Estimated by a model fitted to DFT

Task: estimate the surrogate r²SCAN+rVV10 result for K₂PdCl₄ (001)/ScNbO₄ (010).
Answer: work of separation 0.24 J m-2

Q: What does surrogate r²SCAN+rVV10 give for LaZn₅ (10-10)/ZnSe (110) (remark: this method failed a lab check: work of separation)?
A: The work of separation is 1.62 J m-2.

Task: estimate the surrogate r²SCAN+rVV10 result for TaB₂ (10-11)/Tm (0001).
Answer: work of separation 3.57 J m-2

Task: estimate the surrogate r²SCAN+rVV10 result for Pt (111)/YPd₃ (110).
Answer: work of separation 3.45 J m-2